Surrogate-model predictions

{"formula": "sphalerite (ZnS)", "case": "N–Cu defect pair (Nᵢ–Cuᵢ)", "xc": "estimated HSE06", "pair binding energy (isolated defects minus complex) for EF at the CBM [eV]": 0.24}
{"formula": "anatase TiO₂", "case": "La–C defect pair (La(Ti)–C(Ti))", "xc": "ML-HSE06", "pair binding energy (isolated defects minus complex) for EF at the CBM [eV]": 0.75}
{"formula": "β-Si₃N₄", "sg": "No. 176", "case": "vacancy–P defect pair (V(Si)–P(N))", "xc": "surrogate HSE06", "pair binding energy (isolated defects minus complex) for (P(N)-V(Si))²⁺ from P(N)²⁺ + V(Si)⁰ [eV]": 8.12}
{"formula": "A-type La₂O₃", "case": "I–Ag defect pair (I(O)–Ag(La))", "xc": "ML-estimated HSE06", "pair binding energy (isolated defects minus complex) for (Ag(La)-I(O))¹⁺ from Ag(La)⁰ + I(O)¹⁺ [eV]": 2.09}
{"formula": "c-Si", "case": "O–Ag defect pair (Oᵢ–Ag(Si))", "xc": "ML-HSE06", "pair binding energy (isolated defects minus complex) for (Ag(Si)-Oᵢ)¹⁺ from Ag(Si)¹⁺ + Oᵢ⁰ [eV]": 0.64}
{"formula": "corundum (Al₂O₃)", "case": "Cu–C defect pair (Cuᵢ–C(Al))", "xc": "surrogate HSE06", "pair binding energy (isolated defects minus complex) for (C(Al)-Cuᵢ)³⁻ from C(Al)³⁻ + Cuᵢ⁰ [eV]": 4.67}
{"formula": "monoclinic HfO₂", "case": "N–Y defect pair (Nᵢ–Y(Hf))", "xc": "surrogate HSE06", "pair binding energy (isolated defects minus complex) for (Y(Hf)-Nᵢ)¹⁻ from Y(Hf)¹⁻ + Nᵢ⁰ [eV]": 0.25}
{"formula": "ZnGaInO₄", "sg": "No. 10", "case": "vacancy–Zr defect pair (V(Zn)–Zr(Ga)), an ordered alloy", "xc": "ML-HSE06", "pair binding energy (isolated defects minus complex) for (Zr(Ga)-V(Zn))⁰ from Zr(Ga)¹⁺ + V(Zn)¹⁻ [eV]": 0.73}
{"formula": "ZrHfO₄", "sg": "No. 7", "case": "N–Mg defect pair (N(O)–Mg(Zr)), an ordered alloy", "xc": "ML-HSE06", "pair binding energy (isolated defects minus complex) for EF at midgap [eV]": -0.61}
{"formula": "α-quartz SiO₂", "case": "Zn–Mg defect pair (Zn(Si)–Mg(Si))", "xc": "surrogate HSE06", "pair binding energy (isolated defects minus complex) for EF at the VBM [eV]": 1.23}
{"formula": "zircon-type HfSiO₄", "case": "Mn–Ba defect pair (Mnᵢ–Ba(Si))", "xc": "ML-estimated HSE06", "pair binding energy (isolated defects minus complex) for EF at midgap [eV]": 2.17}
{"formula": "bixbyite In₂O₃", "case": "Ni–Mn defect pair (Niᵢ–Mnᵢ)", "xc": "ML-predicted HSE06", "pair binding energy (isolated defects minus complex) for EF at the CBM [eV]": 0.43}
{"formula": "tetragonal TiSrO₃", "case": "Hf–C defect pair (Hf(Ti)–C(O))", "xc": "ML-estimated HSE06", "pair binding energy (isolated defects minus complex) for (C(O)-Hf(Ti))¹⁻ from C(O)¹⁻ + Hf(Ti)⁰ [eV]": -0.24}
{"formula": "Si2N2O", "sg": "Cmc21", "case": "Sr on Si's site next to Zn on Si's site", "xc": "ML-HSE06", "pair binding energy (isolated defects minus complex) for neutral pair from neutral constituents [eV]": 1.8}
{"formula": "monoclinic ZrO₂", "case": "Ta–Se defect pair (Ta(Zr)–Se(O))", "xc": "ML-HSE06", "pair binding energy (isolated defects minus complex) for (Se(O)-Ta(Zr))⁰ from Se(O)⁰ + Ta(Zr)⁰ [eV]": 0.3}
{"formula": "diamond-cubic Ge", "case": "vanadium interstitial complexed with B at a substitutional site", "xc": "surrogate HSE06", "pair binding energy (isolated defects minus complex) for (B(Ge)-vanadiumᵢ)¹⁺ from B(Ge)¹⁻ + vanadiumᵢ²⁺ [eV]": 0.67}
{"formula": "C", "sg": "Fd-3m", "case": "Ge on C's site next to interstitial Na", "xc": "ML-estimated HSE06", "pair binding energy (isolated defects minus complex) for (Ge(C)-Naᵢ)¹⁺ from Ge(C)⁰ + Naᵢ¹⁺ [eV]": -0.12}
{"formula": "h-BN", "case": "vacancy–Ta defect pair (V(N)–Ta(B))", "xc": "ML-predicted HSE06", "pair binding energy (isolated defects minus complex) for neutral pair from neutral constituents [eV]": 4.62}
{"formula": "2H-MoS2", "sg": "P63/mmc", "case": "Ag on Mo's site next to Ni on Mo's site", "xc": "ML-predicted HSE06", "pair binding energy (isolated defects minus complex) for neutral pair from neutral constituents [eV]": 0.57}
{"formula": "4H-SiC", "sg": "No. 186", "case": "N–Ga defect pair (Nᵢ–Ga(C))", "xc": "estimated HSE06", "pair binding energy (isolated defects minus complex) for EF at the CBM [eV]": -0.52}
{"formula": "zinc-blende SiGe", "sg": "F-43m", "case": "P on Si's site next to Pt on Ge's site, an ordered alloy", "xc": "estimated HSE06", "pair binding energy (isolated defects minus complex) for (P(Si)-Pt(Ge))⁰ from P(Si)¹⁺ + Pt(Ge)¹⁻ [eV]": 0.73}
{"formula": "bixbyite Y₂O₃", "case": "Sr–Ca defect pair (Sr(Y)–Ca(Y))", "xc": "surrogate HSE06", "pair binding energy (isolated defects minus complex) for (Ca(Y)-Sr(Y))¹⁺ from Ca(Y)¹⁺ + Sr(Y)⁰ [eV]": 0.77}
{"formula": "zinc-blende GaAs", "sg": "No. 216", "case": "Sc–Cu defect pair (Sc(Ga)–Cu(Ga))", "xc": "surrogate HSE06", "pair binding energy (isolated defects minus complex) for EF at midgap [eV]": 0.03}
{"formula": "wurtzite AlN", "case": "S–Nb defect pair (S(N)–Nb(Al))", "xc": "surrogate HSE06", "pair binding energy (isolated defects minus complex) for EF at midgap [eV]": -0.56}
{"formula": "beta-Ga2O3", "sg": "C2/m", "case": "Ge on Ga's site next to interstitial Cu", "xc": "surrogate HSE06", "pair binding energy (isolated defects minus complex) for (Ge(Ga)-Cuᵢ)²⁺ from Ge(Ga)¹⁺ + Cuᵢ¹⁺ [eV]": -0.31}
{"formula": "zinc-blende InP", "sg": "F-43m", "case": "B on In's site next to C on In's site", "xc": "ML-predicted HSE06", "pair binding energy (isolated defects minus complex) for (B(In)-C(In))¹⁺ from B(In)⁰ + C(In)¹⁺ [eV]": 0.1}
{"formula": "2H-WSe₂", "sg": "No. 194", "case": "Zr–N defect pair (Zr(W)–N(Se))", "xc": "ML-HSE06", "pair binding energy (isolated defects minus complex) for EF at the VBM [eV]": 0.47}
{"formula": "rutile SnO2", "sg": "P42/mnm", "case": "Ca on Sn's site next to Te on O's site", "xc": "ML-HSE06", "pair binding energy (isolated defects minus complex) for (Ca(Sn)-Te(O))⁵⁺ from Ca(Sn)¹⁺ + Te(O)⁴⁺ [eV]": 4.86}
{"formula": "wurtzite ZnO", "sg": "P63mc", "case": "Cu on Zn's site next to interstitial Ni", "xc": "ML-HSE06", "pair binding energy (isolated defects minus complex) for (Cu(Zn)-Niᵢ)⁰ from Cu(Zn)⁰ + Niᵢ⁰ [eV]": 0.97}
{"formula": "zircon-type ZrSiO₄", "case": "Mn–W defect pair (Mnᵢ–W(Si))", "xc": "estimated HSE06", "pair binding energy (isolated defects minus complex) for (W(Si)-Mnᵢ)¹⁻ from W(Si)⁰ + Mnᵢ¹⁻ [eV]": 1.27}
{"formula": "wurtzite GaN", "sg": "P63mc", "case": "interstitial Co next to interstitial N", "xc": "ML-predicted HSE06", "pair binding energy (isolated defects minus complex) for EF at the VBM [eV]": -0.77}
{"formula": "α-quartz GeO₂", "sg": "No. 152", "case": "S–P defect pair (S(O)–P(Ge))", "xc": "ML-predicted HSE06", "pair binding energy (isolated defects minus complex) for neutral pair from neutral constituents [eV]": -0.08}